Output of a DFT surrogate for real and hypothetical materials.

monoclinic Ba4Y6HfGaSn4 (space group Cm, monoclinic) was studied in ML-r2SCAN, where its predicted band gap equals 0.00 eV.

Within ML-r²SCAN+rVV10, La5MnSe4 (space group I4/mmm) is found to have a predicted band gap of 0.00 eV.